Compound  Functional  Remark  Effective metal work function [eV]
AlNb on amorphous HfO2  ML-r²SCAN  a learned potential made the glass; this method failed a lab check  3.59